According to ML-r2SCAN+rVV10, ordered Cs$_{0.5}$Rb$_{1.5}$MgI$_{4}$ in P2$_{1}$/c has a mean electron effective mass of 0.35 electron masses.
At the ML-r2SCAN+rVV10 level, the La–Sn antisite pair in SnLa$_{4}$S$_{3}$ in I4/mmm (charge: 0) shows an energy to exchange two nearby atoms of 5.54 eV.